Calculated results with some random noise added

Within approximate HSE06 hybrid DFT, As on Si's site next to Mg on Si's site in alpha-quartz SiO2 (P3221) (remark: the host may rearrange around As_Si–Mg_Si(+2); the host may rearrange around As_Si–Mg_Si(+1)) is found to have a trap level E<sub>t</sub> − E<sub>v</sub> (2+/+) of 0.75 eV. Within approximate HSE06 hybrid DFT, a N–Li defect pair (NO–LiMg) in magnesium monoxide is found to have an E<sub>bind</sub> for neutral defects (positive means attraction) of 1.06 eV.